ML-r2SCAN+rVV10 gives monoclinic Ag$_{4}$ICl$_{8}$ (space group C2/m) a predicted bandgap of 0.00 eV. ML-r2SCAN+rVV10 gives Ag(001) on top of 4H-structured SiC(11−20) (remark: this method failed a lab check) a work of separation (WoS) of 1.85 J m-2. ML-r2SCAN+rVV10 with HSE06 band edges gives Pt(001) on top of NaTaO$_{3}$(120) an n-type SBH of 1.01 eV. ML-r2SCAN+rVV10 gives amorphous Bi72Ta16Y12 oxide (remark: a learned potential made the glass) a ΔE$_{f}$ of -1.98 eV atom⁻¹.